# Predictions of a model fitted to DFT for possibly hypothetical materials (not simulated directly)

Task: estimate the ML-DFT (r2SCAN) result for SrSiOx glass (Sr:Si = 59:41) (remark: a learned potential made the glass).
Answer: predicted gap with tail states 4.0 eV

Task: estimate the ML-hybrid DFT (HSE06) result for Si-Ta-O-N glass (cation ratio Si:Ta = 68:32, N/(N+O) = 0.2) (remark: a learned potential made the glass).
Answer: predicted gap with tail states 3.6 eV

Task: estimate the ML-DFT (r2SCAN) result for Mg-Si-Ti-O-N glass (cation ratio Mg:Si:Ti = 57:36:7, N/(N+O) = 0.24) (remark: a learned potential made the glass).
Answer: predicted gap with tail states 2.8 eV

Task: estimate the ML-hybrid DFT (HSE06) result for TiSrLaSiOx glass (Ti:Sr:La:Si = 34:33:26:7) (remark: a learned potential made the glass).
Answer: predicted gap with tail states 4.7 eV